Estimates from a network trained on simulations for materials that may not exist:

We ran an ML model of a learned potential on non-crystalline Se-Si-Ga (29 at.% Si and 9 at.% Ga, balance Se) and found that its mass density is 3.37 g/cm3.
We ran an ML model of a learned potential on non-crystalline silicon strontium yttrium oxide (Sr/(Si+Sr+Y) = 0.38, Y/(Si+Sr+Y) = 0.15) and found that its mass density is 3.71 g/cm3.
When non-crystalline S-Ge-Ga (26 at.% Ge and 5 at.% Ga, balance S) is calculated with an ML model of a learned potential, the mass density is 2.46 g/cm3.
When non-crystalline silicon tantalum lanthanum oxide (Ta/(Si+Ta+La) = 0.18, La/(Si+Ta+La) = 0.12) is calculated with an ML model of a learned potential, the mass density is 3.58 g/cm3.
We ran an ML model of a learned potential on non-crystalline Te-Se-Si-As (32 at.% Se, 13 at.% Si and 11 at.% As, balance Te) and found that its mass density is 4.53 g/cm3.
When non-crystalline As-S (48 at.% S, balance As) is calculated with an ML model of a learned potential, the mass density is 3.27 g/cm3.
We ran an ML model of a learned potential on non-crystalline aluminum lanthanum tantalum germanium oxide (La/(Al+La+Ta+Ge) = 0.18, Ta/(Al+La+Ta+Ge) = 0.16, Ge/(Al+La+Ta+Ge) = 0.11) and found that its mass density is 4.78 g/cm3.
We ran an ML model of a learned potential on non-crystalline SiSrON (30 at.% Si, 7.5 at.% Sr, 52.5 at.% O and 10 at.% N) and found that its mass density is 2.87 g/cm3.
When non-crystalline S-Sb-Se (32 at.% Sb and 32 at.% Se, balance S) is calculated with an ML model of a learned potential, the mass density is 4.47 g/cm3.
We ran an ML model of a learned potential on amorphous Sc48Si37Sr15 oxynitride with 39% N and found that its mass density is 3.60 g/cm3.
We ran an ML model of a learned potential on non-crystalline AlSrScON (32.1 at.% Al, 8.7 at.% Sr, 2.6 at.% Sc, 48.7 at.% O and 7.9 at.% N) and found that its mass density is 3.34 g/cm3.
We ran an ML model of a learned potential on non-crystalline S-Cr-Ge (21 at.% Cr and 21 at.% Ge, balance S) and found that its mass density is 2.99 g/cm3.